Machine-learning estimates for known or invented materials (not calculations):

ML-r2SCAN gives CaAu5 on Cd2SeTe(110) a specific interfacial energy of -0.1 J/m². ML-r2SCAN gives ScNi2Ga on AlGaSb2(001) a specific interfacial energy of 0.3 J/m². ML-r2SCAN gives a ZrGe/CdSe(000$\bar{1}$) Schottky contact a specific interfacial energy of -0.3 J/m². ML-r2SCAN predicts that Ti2N on Ge(111) has a specific interfacial energy of 1.0 J/m². ML-r2SCAN predicts that Rh2Si on Ga2AsSb(110) has a specific interfacial energy of 0.7 J/m². ML-r2SCAN gives YS on AlAs(001) a specific interfacial energy of 0.2 J/m². ML-r2SCAN gives an AuGa/Si(111) Schottky contact a specific interfacial energy of 0.6 J/m². ML-r2SCAN gives a ZrCu$_5$/CdSe(0001) Schottky contact a specific interfacial energy of 0.0 J/m². ML-r2SCAN gives a MoRh$_3$/Cd$_2$SeTe(001) Schottky contact a specific interfacial energy of 1.0 J/m². ML-r2SCAN predicts that a PtSn$_4$/SiGe(110) Schottky contact has a specific interfacial energy of 0.7 J/m². ML-r2SCAN gives a V$_2$AlC/Ge(100) Schottky contact a specific interfacial energy of 0.8 J/m². ML-r2SCAN predicts that a Ca$_2$N/Si(111) Schottky contact, with interfacial S has a specific interfacial energy of -0.8 J/m². ML-r2SCAN predicts that a ZrMo$_2$/AlN(000$\bar{1}$) Schottky contact has a specific interfacial energy of 1.7 J/m². ML-r2SCAN gives a CaSi/GaN(10$\bar{1}$0) Schottky contact a specific interfacial energy of 0.7 J/m². ML-r2SCAN predicts that a Ti$_3$Pd$_5$/CdS(0001) Schottky contact has a specific interfacial energy of -0.1 J/m². ML-r2SCAN predicts that a BeCu/Si(100) Schottky contact, with interfacial Mo has a specific interfacial energy of 1.1 J/m².